Estimates, from a fitted model

# ML-estimated lattice constant c [Å]; ML-estimated thermal conductivity [W/(m K)]; ML-estimated volume per atom [Å³]
Cd2Ge (P4/nmm), 5.42, 22, 22.6
Mn4Gd8Sr5O21 (I4/m), 6.04, 1.8, 14.17
Ge4TeS3 (R3m), 19.24, 0.9, 22.9
Nb3Ag3B2O12 (P-62m), 6.17, 1.3, 11.96
Bi2Li3P3O12 (R-3), 14.43, 1.7, 12.34
Ti6InS2 (P-62m), 4.513, 4.1, 16.35
SMn2 (P6_3/mmc), 6.05, 3.7, 13.73
NdGe3Ru (P6_3/mmc), 9.41, 17, 18.95
Mo0.82Ta0.18S2 (P63/mmc), 17.23, 20, 17.76
Ni2Al2Nd3N3 (I4/mmm), 14.98, 13, 15.46
Yb2P7Rh12 (P-6), 3.363, 4.8, 14.14
NbMn2ScTe6 (R3), 13.83, 1.1, 26.6
Nb5Sb2Rh (I4/mcm), 5.30, 11, 18.15
Zr1.1Nb0.9Al0.5Sn0.5C (P6_3/mmc), 17.51, 21, 15.96
Cs4O12Ti5 (P3), 8.65, 1.6, 17.41
Ta0.9Ti2.1AlC2 (P6_3/mmc), 19.16, 24, 12.70